Within ML-r²SCAN+rVV10, In2SiTe [No. 122] is found to have a hole mass of 0.43 mₑ.

a (100)-oriented TaSi4 surface [No. 21] was studied in ML-DFT-r2SCAN, where its work function equals 4.54 eV.

Within ML-r²SCAN on a learned potential's paths, O vacancy (Vac_O) diffusion in YAgO2 [No. 141] (ion charge: -2, path: the easiest) is found to have a migration barrier of 0.88 eV.

In2Si [No. 139] was studied in ML-PBEsol+SOC, where its intrinsic resistivity at 300 K equals 11.7 micro-ohm cm.

Within ML-DFT-r2SCAN, Ge5Si [No. 10] is found to have a predicted E_g of 0.44 eV.

Within ML-DFT-r2SCAN, Ge4BIr6Pd6N [No. 8] is found to have an incompressibility of 217 GPa.

Within ML-r²SCAN+rVV10, RhS6I3 [No. 167] is found to have a hole mass of 1.61 mₑ.

Within ML-r²SCAN with HSE06's shift, amorphous In–Ti–S (40 at.% In, 34 at.% Ti and 26 at.% S) (remark: a learned potential made the glass; this method failed a lab check) is found to have a predicted Tauc bandgap E_g of 1.84 eV.

I4/mmm TiAl3(001) on Pnma PtGe(001), fit 3 was studied in ML-r²SCAN+rVV10 (remark: this method failed a lab check), where its ideal work of separation (W_sep) equals 2.94 J m-2.

LiIO4 (lithium periodate) [No. 88] (at 300 K) was studied in ML-DFT-r2SCAN, where its phonon thermal conductivity of the isotopically pure crystal equals 2.10 W/m·K.

a crystalline W3TaN4/amorphous HfSiO4 stack was studied in ML-DFT-r2SCAN (remark: a learned potential made the glass; this method failed a lab check), where its effective work function (EWF) equals 5.13 eV.

C vacancy (Vac_C) diffusion in Mo3CoC [No. 63] (path: the easiest) was studied in ML-r²SCAN on a learned potential's paths, where its migration barrier equals 2.44 eV.

Zr3CoPt2Ti3 [No. 189] was studied in ML-DFT-r2SCAN, where its rigidity modulus equals 49 GPa.

Within ML-r²SCANh, Al5As3Se3 [No. 25] (remark: without LO-TO splitting) is found to have a highest optical phonon frequency at Γ of 432 cm⁻¹.

amorphous Hf0.52Zr0.26Al0.22Ox was studied in ML-DFT-r2SCAN (remark: a learned potential made the glass), where its dielectric constant κ (static) equals 18.3.

Within ML-r²SCAN+rVV10, KAgZrTe2S [No. 11] is found to have a formation energy per atom of -1.11 eV/atom.